Estimates for ideal, clean interfaces

Fm-3m Ac(111) on P63/mmc Ta3AlC2(0001) by surrogate r²SCAN+rVV10 -> work of separation 2.83 J m⁻²
TiSi(001)/Er(0001) junction by surrogate r²SCAN+rVV10 -> work of separation 3.16 J m⁻²
Fm-3m YH2(110) on R-3c Al2O3(01-12) by surrogate r²SCAN+rVV10 (remark: this method failed a lab check: work of separation) -> work of separation 1.35 J m⁻²
Nb6C5(11-1)/HfS2(0001) junction by surrogate r²SCAN+rVV10 (remark: this method failed a lab check: work of separation) -> work of separation 1.53 J m⁻²
GaAs(110)/ZnIn2Se4(100) junction by surrogate r²SCAN+rVV10 -> work of separation 0.54 J m⁻²
Cmcm YGe(001) on P4/nmm PrOBr(001) by surrogate r²SCAN+rVV10 (remark: this method failed a lab check: work of separation) -> work of separation 0.41 J m⁻²
KH(100)/AlInAs2(100) [zincblende (110)] junction by surrogate r²SCAN+rVV10 -> work of separation 0.46 J m⁻²
Pa-3 PdAs2(100) on P4/nmm CaHBr(001) by surrogate r²SCAN+rVV10 (remark: this method failed a lab check: work of separation) -> work of separation 0.23 J m⁻²
P21/c As2S3(010) on Pnma ThSe2(001) by surrogate r²SCAN+rVV10 -> work of separation 0.46 J m⁻²
TiSi2(010) (Cmcm)/Nb3Ge(100) junction by surrogate r²SCAN+rVV10 -> work of separation 4.14 J m⁻²
MnIr(101)/W2C(010) junction by surrogate r²SCAN+rVV10 -> work of separation 4.51 J m⁻²
Fm-3m CsF(100) on P4/nmm LaOF(100) by surrogate r²SCAN+rVV10 -> work of separation 0.5 J m⁻²
Pnma Cr3C2(100) on I-42m Cu2CdSnS4(001) by surrogate r²SCAN+rVV10 (remark: this method failed a lab check: work of separation) -> work of separation 2.57 J m⁻²
I41md NbAs(001) on Pnma Ni2Ge(100) by surrogate r²SCAN+rVV10 -> work of separation 3.74 J m⁻²
P6/mmm LaZn5(10-10) on Pna21 CdP2(100) by surrogate r²SCAN+rVV10 (remark: this method failed a lab check: work of separation) -> work of separation 1.6 J m⁻²
Yb(111)/TaIrTe4(001) junction by surrogate r²SCAN+rVV10 -> work of separation 1.46 J m⁻²